Estimates, from a fitted model

ML-estimated forbidden gap [eV]
Al$_{0.03}$Sn$_{0.97}$O$_2$ | 3.91
V$_4$Bi$_3$S$_{10}$ | 0.44
Li$_2$Zn(SiO$_3$)$_2$ | 6.67
B$_3$Sr$_{10}$Br$_3$O$_{13}$ | 5.27
Sb0.9Bi0.1SeI | 1.53
TlCo$_{0.01}$Bi$_{0.99}$Te$_2$ | 0.12
KCeCdSe$_3$ | 2.28
Ca$_{2.92}$Lu$_{1.08}$Bi$_3$ | 0.25